Estimates only: a machine-learned model predicted what each named method would give, and no value below is a calculation or measurement. Some random noise has been added.

Going by ML-predicted r2SCAN, the interface segregation energy (referenced to the dopant inside the semiconductor, negative if the best interface site attracts it) for the Mn interstitial placed at the Ti (hcp)-on-Ge(110) interface (remark: an idealized interface) should be -3.24 eV.
The ML-predicted HSE06 prediction for the pair dissociation energy (energy needed to split the neutral pair into isolated neutral defects) of the nearest-neighbour configuration of interstitial Mo and one Ta atom in an interstitial position in rutile TiO2 is -0.37 eV.
What does ML-predicted HSE06 give for the binding energy (drop in energy from two distant neutral defects to one neutral pair) of GaAs with interstitial W sitting right next to La on the Ga sublattice? about 1.2 eV.
Going by ML-predicted r2SCAN, the relaxed interfacial work of separation for a layer of In(101) on a substrate of CoSi2(110) (fluorite structure) with an amount of S equivalent to 0.90 ML sandwiched between them (remark: not checked against measurements) should be about 0.60 J/m2.
For the Cr adatom and an adsorbed Na atom side by side in monolayer MoSe2 (remark: all defects neutral), the defect-pair binding energy at the ML-predicted HSE06 level of theory is 0.88 eV.
